Output of a DFT surrogate for materials that may not exist:

AlNi$_2$Zn$_4$ in #139 was studied in ML-DFT (r2SCAN), where its mean sound speed equals 3.23 km/s.